ML-HSE06 + spin-orbit coupling predicts that the AlAs0.125Sb0.875/InAs0.1875P0.5Sb0.3125 heterojunction on a (001) InAs0.875Sb0.125 substrate (remark: this method failed a lab check) has an electron barrier from the first layer into the second of -1.03 eV.
ML-HSE06 gives strontium-site lithium in N2SiSr (space group P21/c, #14) (remark: further charges may be stable) a transition level above valence band (0/-1) of 0.22 eV.
ML-r²SCAN+rVV10 gives amorphous 89SiO2-7HfO2-4ZrO2 (mol%) (remark: a learned potential made the glass) a Young's modulus of 68 GPa.
ML-r²SCAN+rVV10 gives cubic InSb (100) with a tetragonal Cu2WS4 (001) overlayer (remark: this method failed a lab check) a work of separation of 0.25 J/m².
ML-r²SCAN with HSE06 band edges gives InAlAs2 (110) contacted by NbH2 (remark: this method failed a lab check) an electron barrier of 0.39 eV.
ML-GW (G₀W₀@r²SCAN) predicts that BaMo3O10 (space group P-1, #2) has an estimated band gap of 4.36 eV.
ML-r2SCAN gives BP (110) contacted by ScPd3 an interface energy of 1.32 J/m².
ML-r2SCAN predicts that Cd3Pd10Sb2Ta2Y (space group P1, #1) has a plasma frequency of 2.69 eV.